Output of a DFT surrogate for materials that may not exist (not calculations):

- Sc5ZnS4 (No. 87): ML-r2SCAN shear modulus 59 GPa
- amorphous SiO2/HfO2 stack with an oxide layer whose cations are 75% terbium and 25% barium: ML-r2SCAN (remark: a learned potential made the glass; this method failed a lab check; the HfO2 is largely crystalline) threshold shift -0.72 V
- I4/mmm Pt2Si(100)/P21 Te2O5(100) interface: ML-r²SCAN+rVV10 with HSE06 band edges (remark: this method failed a lab check) electron barrier 0.9 eV
- a-SrO–SiO2–Ta2O5 (51.6 mol% SrO, 40.9 mol% SiO2, 7.5 mol% Ta2O5): ML-r2SCAN (remark: a learned potential made the glass) formation energy -3.2 eV/atom
- Ca2ZnBiSb (No. 36), nitrogen-on-bismuth substitution: ML-HSE06 (remark: further charges may be stable) transition level above valence band (0/-1) 0.4 eV
- bilayer Ta2NiSe6: ML-r²SCAN+rVV10 (remark: this method failed a lab check) work of separation 0.34 J/m²
- a-Ta70Zr25N5 (at.%): ML-r2SCAN (remark: a learned potential made the glass) density 13.2 g/cm³
- Hf5Ga3 on a Si(001) substrate, with Ti segregation: ML-r²SCAN with HSE06 band edges (remark: this method failed a lab check) electron barrier 0.3 eV